# Machine-learning estimates for possibly hypothetical materials

Compound, Symmetry, Case, Functional, Remark, IP [eV]
La4Nd6Ti4Mn6O35, P-1, (11-2) surface, ML-r2SCAN meta-GGA, 4f levels left out, 6.02
Li3PoF, "Pm-3m, no. 221", (110) slab, ML-r2SCAN meta-GGA, -, 3.89
LiInSe2, I-42d, (001) surface, ML-r2SCAN meta-GGA, -, 5.96
CsK3Rb3Sb3Te2O12, "Pc, no. 7", (010) slab, ML-r2SCAN meta-GGA, -, 4.16
ZnSiN2, R-3m, (01-12) surface, ML-r2SCAN meta-GGA, -, 4.91
TmI3, "Cmcm, no. 63", (010) slab, ML-r²SCAN+rVV10, 4f levels left out, 6.24
YWO4, "P2/c, no. 13", (11-1) slab, ML-r²SCAN+U+rVV10, -, 4.67
FeVO4, "F-43m, no. 216", (110) slab, ML-r2SCAN meta-GGA, -, 7.88